Machine-learning estimates, not calculations

Q: What does estimated r2SCAN+rVV10 give for ScAuSn(110)/Cu2CdGeTe4(001)?
A: The interfacial work of separation is 1.33 J/m2.

Q: What does estimated r2SCAN+rVV10 give for Ta3B2(111)/CrB4(100)?
A: The interfacial work of separation is 5.54 J/m2.

Q: What does estimated r2SCAN+rVV10 give for FeSe2(001)/Zr3GeO8(101)?
A: The interfacial work of separation is 0.93 J/m2.

Task: estimate the estimated r2SCAN+rVV10 result for WN(0001)/Ag2BaS2(10-11) (remark: this method failed a lab check: work of separation).
Answer: interfacial work of separation 1.86 J/m2

Task: estimate the estimated r2SCAN+rVV10 result for C(0001) (graphite type) covered by CuPd(110) (remark: this method failed its lab check).
Answer: interfacial work of separation 0.54 J/m2

Q: What does estimated r2SCAN+rVV10 give for Os(10-10)/LaMg3(100)?
A: The interfacial work of separation is 3.45 J/m2.

Task: estimate the estimated r2SCAN+rVV10 result for NdHg(110)/ZrRh3(100).
Answer: interfacial work of separation 3.45 J/m2

Task: estimate the estimated r2SCAN+rVV10 result for V3B2(201)/NbRh3(100).
Answer: interfacial work of separation 5.1 J/m2

Task: estimate the estimated r2SCAN+rVV10 result for ferroelectric orthorhombic HfO2(100)/MgCN2(01-12).
Answer: interfacial work of separation 1.12 J/m2

Q: What does estimated r2SCAN+rVV10 give for YB6(110)/CrN(100) (remark: this method failed a lab check: work of separation)?
A: The interfacial work of separation is 2.88 J/m2.

Task: estimate the estimated r2SCAN+rVV10 result for PdAs2(100)/tetragonal GeO2(100) (remark: this method failed a lab check: work of separation).
Answer: interfacial work of separation 0.37 J/m2

Q: What does estimated r2SCAN+rVV10 give for MnSb(10-10)/Ag2SO4(011) (remark: this method failed a lab check: work of separation)?
A: The interfacial work of separation is 0.99 J/m2.

Task: estimate the estimated r2SCAN+rVV10 result for FePt(100)/SrTl(100).
Answer: interfacial work of separation 2.61 J/m2

Task: estimate the estimated r2SCAN+rVV10 result for Ho(0001)/TiSi2(111) [Fddd].
Answer: interfacial work of separation 3.07 J/m2

Task: estimate the estimated r2SCAN+rVV10 result for P63/mmc RhTe(10-10) on P63/mmc Zr(0001).
Answer: interfacial work of separation 3.26 J/m2

Task: estimate the estimated r2SCAN+rVV10 result for Sr-terminated orthorhombic perovskite-type SrHfO3(101) covered by Ca(001) (remark: this method failed a lab check: a work of adhesion's change between two substrates).
Answer: interfacial work of separation 0.66 J/m2

Q: What does estimated r2SCAN+rVV10 give for orthorhombic CaSnO3(001)/Na2PtO2(010)?
A: The interfacial work of separation is 1.07 J/m2.

Task: estimate the estimated r2SCAN+rVV10 result for NiGe(101)/Bi2SiO5(110) (remark: this method failed a lab check: work of separation).
Answer: interfacial work of separation 1.17 J/m2

Task: estimate the estimated r2SCAN+rVV10 result for rhombohedral perovskite-type LaAlO3(10−14) covered by Sb(0001) (remark: this method failed a lab check: a work of adhesion's change between two substrates).
Answer: interfacial work of separation 0.4 J/m2

Q: What does estimated r2SCAN+rVV10 give for Fm-3m VN(100) on Immm Na2PtO2(010) (remark: this method failed a lab check: work of separation)?
A: The interfacial work of separation is 0.98 J/m2.

Q: What does estimated r2SCAN+rVV10 give for α-W(110)/Ti3Al(10-10)?
A: The interfacial work of separation is 4.85 J/m2.

Task: estimate the estimated r2SCAN+rVV10 result for ZrPtGe(001)/Li(100).
Answer: interfacial work of separation 2.38 J/m2

Task: estimate the estimated r2SCAN+rVV10 result for P63/mmc Sm(0001) on P-6m2 MoP(0001).
Answer: interfacial work of separation 3.98 J/m2

Q: What does estimated r2SCAN+rVV10 give for I4/mcm CuAl2(110) on Pm-3m Ni3Si(111)?
A: The interfacial work of separation is 3.93 J/m2.